Estimated by a model fitted to DFT

formula; case; theory; binding energy (positive if they attract) (Te_C(+2) + C_i(+2) → Te_C–C_i(+4)) [eV]
4H-SiC; (Te_C–C_i) defect complex; ML-predicted HSE06; -1.93